Estimated by a model fitted to DFT

estimated HSE06 gives Ag on Al's site next to Ga on Al's site in θ-Al2O3 a binding energy (positive if they attract) (Fermi level at the valence band's top) of -0.06 eV.
ML-HSE06 predicts that iodine on the oxygen site next to an extra, interstitial manganese atom in monoclinic HfO2 [P21/c] has a charge-conserving binding energy for I_O(+3) + Mn_i(+4) → I_O–Mn_i(+7) of -2.03 eV.
ML-HSE06 gives substitutional Fe on the Ga site paired with the Nb_Ga substitutional defect at nearest-neighbour distance in wurtzite GaN [P63mc] (remark: shallow levels aren't counted) a charge transition level (+1/0) below the conduction band minimum of 0.56 eV.
ML-predicted HSE06 predicts that F on C's site next to interstitial Be in 4H-SiC has a charge-neutral pair binding energy of 2.18 eV.
estimated HSE06 gives a Mn atom occupying an Al site paired with a Ta atom occupying an Al site in wurtzite AlN (remark: shallow levels aren't counted) a depth of the +3/+2 level below the CBM of 5.35 eV.
ML-HSE06 gives the Ge_Zr substitutional defect directly beside W on the Zr sublattice in monoclinic ZrO2 a complex binding energy, Ge_Zr(-2) + W_Zr(+1) → Ge_Zr–W_Zr(-1) of 0.57 eV.
ML-estimated r2SCAN gives the -2 state of vacancy-mediated W_Ga (V_Ga partner) in Ga2O3 [C2/m] (β-phase) an energy barrier for diffusion (excluding formation) of 2.91 eV.
surrogate HSE06 predicts that a single Al atom replacing Hf and the O vacancy side by side in Hf0.5Zr0.5O2 in hafnia's polar orthorhombic form, with Hf and Zr in alternate (001) planes (remark: shallow levels aren't counted) has a thermodynamic charge transition level (0/-1) from the valence band of 4.37 eV.